Estimated by a model fitted to DFT

At the ML-predicted r2SCAN+rVV10 level, the HfGe$_2$ (021)/Te$_3$SeO$_8$ (001) interface (remark: this method failed a lab check: work of separation) shows an ideal work of separation (W$_{sep}$) of 0.42 J m-2.

At the ML-predicted r2SCAN+rVV10 level, the rhombohedral LaAlO$_3$ (0001)/CsICl$_2$ (01-12) interface shows an ideal work of separation (W$_{sep}$) of 0.41 J m-2.

At the ML-predicted r2SCAN+rVV10 level, the YRh$_2$ (100)/ScSb (100) interface shows an ideal work of separation (W$_{sep}$) of 2.16 J m-2.

According to ML-predicted r2SCAN+rVV10, the LaPd$_3$ (111)/Pt$_2$B (0001) interface has an ideal work of separation (W$_{sep}$) of 3.42 J m-2.